Rough figures, taken from calculations and perturbed at random

c-In2O3, C_O-Ga_In pair
functional: approximate HSE06
transition level below conduction band (+3/+2): 0.23 eV

c-BAs, first-neighbour pair formed by substitutional C on the As site and the V_B defect
functional: approximate HSE06
thermodynamic charge transition level (-2/-3) from the valence band: 1.34 eV

wurtzite GaN, In occupying one Ga site next to F on the N sublattice
functional: approximate HSE06
E_B (neutral): 0.71 eV

La2O3 (P-3m1), La-site B with an adjacent La vacancy with charge -3, hexagonal
functional: approximate HSE06
migration barrier (within the (0 0 1) plane): 1.2 eV

4H-SiC, N substituting for C directly beside one S atom in place of a host C atom
functional: approximate HSE06
distance of the +2/+1 level below the conduction band: 1.57 eV

ZrSiO4 (I41/amd), mobile interstitial Pd in the +2 charge state, zircon-type
functional: approximate r2SCAN
migration enthalpy (along [0 0 1]): 0.91 eV

HfO2 (Pca21), Mg on the Hf site next to Sc on the Hf site
functional: approximate HSE06
remark: the host may rearrange around Mg_Hf–Sc_Hf(+1); the host may rearrange around Mg_Hf(+1)
fixed-charge binding energy (q = +1): 0.64 eV

cubic BN, O substituting for N adjacent to a single H interstitial
functional: approximate HSE06
E_B (neutral): 3.58 eV

Si2N2O, F_N with a neighbouring V_N in the +3 charge state, orthorhombic
functional: approximate r2SCAN
remark: r2SCAN's barrier changed by -0.31 eV from the smaller supercell to the larger, so it may not be converged in the cell's size; The guest and the vacancy have formal charges of one sign, so they may repel, and be kept together only by the definition; At the highest saddle the closed shell isn't the lowest electronic state
migration barrier (along [0 1 0]): 4.63 eV

rhombohedral perovskite LaAlO3, nearest-neighbor pair of substitutional Sr on the La sublattice and Si replacing an Al atom
functional: approximate HSE06
energy gain upon Si_Al(+1) + Sr_La(-1) → Si_Al–Sr_La(0): 0.29 eV

C-type Y2O3, Cl atom occupying an O site
functional: approximate HSE06
ε(+1/0) referenced to the valence band edge: 4.93 eV

α-Al2O3, one C atom in place of a host O atom and the O vacancy side by side
functional: approximate HSE06
neutral-state association energy: 1.63 eV

rock-salt MgO, 1NN complex of Ti occupying one Mg site with an empty O lattice site
functional: approximate HSE06
energy gain upon Ti_Mg(+2) + v_O(+1) → Ti_Mg–v_O(+3): -1.41 eV

HfZrO4 (Pc), W on the Hf sublattice as a nearest neighbour of Mg occupying one Hf site, an ordered alloy
functional: approximate HSE06
remark: the host may rearrange around Mg_Hf–W_Hf(+2)
thermodynamic charge transition level (+2/+1) from the valence band: 0.75 eV

Ir (Fm-3m), Al migration by the vacancy mechanism, fcc, on Ir's site, paired with a vacancy of Ir
functional: approximate r2SCAN
kinetic barrier to long-range diffusion (in all three dimensions): 2.42 eV

β-Ga2O3, Ge on Ga's site next to a vacancy of Ga
functional: approximate HSE06
remark: v_Ga can rearrange into a lower defect
binding energy (positive if they attract) (between neutral defects): 3.55 eV

monoclinic ZrO2 (P21/c), nearest-neighbor pair of Ge at a Zr site and C on the O site
functional: approximate HSE06
transition level above valence band (+2/-2): 3.43 eV

zinc-blende GaAs, complex of arsenic substituting for gallium and copper at a gallium site
functional: approximate HSE06
neutral complex dissociation energy: 1.65 eV

bulk 2H-MoS2, Cl_S-Se_S pair
functional: approximate HSE06
remark: Cl_S–Se_S(0) has its parts in two layers
+1/0 ionization level above the VBM: 0.56 eV

hafnon, HfSiO4, empty O lattice site adjacent to La on the Hf sublattice
functional: approximate HSE06
neutral-state association energy: 3.16 eV

beta-Si3N4, Ge occupying one Si site in the first coordination shell of the C-on-N substitution
functional: approximate HSE06
neutral complex dissociation energy: 0.57 eV

WS2, interstitially diffusing Ru in charge state 0, bulk 2H, unpaired electrons: 2
functional: approximate r2SCAN
diffusion barrier (within the (0 0 1) plane): 0.98 eV

zinc-blende CdTe, complex of a Cl_Te substitution and chlorine at a tellurium site
functional: approximate HSE06
remark: the host may rearrange around Cl_Te–Cl_Te(0)
binding energy evaluated at the conduction band's bottom: -0.14 eV

wurtzite AlN, Ga on the Al sublattice paired with the V_Al defect at nearest-neighbour distance
functional: approximate HSE06
remark: Ga_Al–v_Al can rearrange into a lower defect; v_Al can rearrange into a lower defect
energy released by the reaction Ga_Al(0) + v_Al(-3) → Ga_Al–v_Al(-3): -0.2 eV

low quartz (SiO2), C_O substitutional defect paired with the B_Si substitutional defect at nearest-neighbour distance
functional: approximate HSE06
thermodynamic -1/-2 level above the valence band: 6.64 eV

GaP, 0 state of interstitially diffusing Hf, zinc-blende, unpaired electrons: 2
functional: approximate HSE06
diffusion barrier (in all three dimensions): 1.62 eV

CuAu-I ordered InGaAs2, nearest-neighbor pair of an In vacancy and Te replacing an As atom, an ordered alloy
functional: approximate HSE06
remark: v_In can rearrange into a lower defect
binding energy with the Fermi level at the valence band's top: 1.08 eV

fcc Pt, W on the Pt site paired with a Pt vacancy
functional: approximate r2SCAN
energy barrier for diffusion (excluding formation) (in all three dimensions): 2.9 eV

hcp Co, W_Co-V_Co pair
functional: approximate r2SCAN
energy barrier for diffusion (excluding formation) (in all three dimensions): 0.67 eV

zincite (ZnO), Cl_O-Mg_Zn complex
functional: approximate HSE06
binding energy (positive if they attract) (Fermi level at mid-gap): -0.2 eV

CoSi2 (Fm-3m), vanadium migration by the vacancy mechanism, fluorite-type, on Co's site, paired with a vacancy of Co
functional: approximate DFT (r2SCAN)
remark: The search reached its limit of time before it had tried every likely hop, so a lower path is likelier than usual
migration barrier for 3D percolation: 2.4 eV

rutile GeO2, vanadium hopping between interstitial positions, +2 charge state, unpaired electrons: 3
functional: approximate r2SCAN
barrier to migration in the [0 0 1] direction: 1.63 eV